Formula, Symmetry, Functional, Bulk modulus K [GPa]
Ag3Zn2Sr, P-3m1, ML-DFT-r2SCAN, 58
TlRhO2(ONa)2, C2/c, ML-r2SCAN+rVV10, 112
GeAs2S, P-3m1, ML-DFT-r2SCAN, 26.3
CoMnP4O12, C2/c, ML-r2SCAN+U, 63
Rb4Zr5O12, P-3m1, ML-r2SCAN+rVV10, 122
ordered K0.5Li0.5Al0.25In0.75Si, P4/nmm, ML-DFT-r2SCAN, 34.9
NaBiSe2, Fd-3m, ML-r2SCAN+rVV10, 42.9
La5Ge3H, I4/mcm, ML-DFT-r2SCAN, 52
MgSi2B2O8, Pnma, ML-DFT-r2SCAN, 121
Ca2MgI6, P-31m, ML-r2SCAN+rVV10, 15.8
NaLuF4, Pnma, ML-DFT-r2SCAN, 78
Sr3Ga2Ag3, P6_3/mmc, ML-DFT-r2SCAN, 40.5